These calculated values have been blurred a little, so none is exact

Formula & Symmetry & System & Theory & Result \\
\hline
orthorhombic HfO₂ (hafnium dioxide) & #29 & defect pair of a Sr atom occupying a Hf lattice site and a La atom occupying a Hf lattice site & approximate hybrid DFT (HSE06) & (-/3-) CTL above the VBM 0.52 eV \\
θ-Al2O3 & C2/m & Si on Al's site next to Si on Al's site & approximate hybrid DFT (HSE06) & binding energy (energy cost of separating the pair) for Si_Al[+] + Si_Al[+] -> (Si_Al–Si_Al)[2+] -0.8 eV \\
GaN (gallium mononitride) & - & defect pair of a N self-interstitial and a Sc atom occupying a Ga lattice site & approximate hybrid DFT (HSE06) & acceptor ionization energy (0/-) 2.12 eV \\